Machine-learning estimates, not calculations

ML-r2SCAN+rVV10 predicts that a HfTe5(010) (Cmcm)/HfSiS(001) (P4/nmm) junction has an interfacial work of separation of 0.25 J m-2.
ML-r2SCAN+rVV10 predicts that a BaZrO3(110) (Pm-3m)/Li2S(110) (Fm-3m) junction has an interfacial work of separation of 1.23 J m-2.
ML-r2SCAN+rVV10 gives R-3m RbSmO2(10-14) on Pnma YScO3(100) an interfacial work of separation of 1.1 J m-2.
ML-r2SCAN+rVV10 predicts that a ScPd3(111) (Pm-3m)/MgCl2(0001) (P-3m1) junction (remark: this method failed a lab check: work of separation) has an interfacial work of separation of 0.37 J m-2.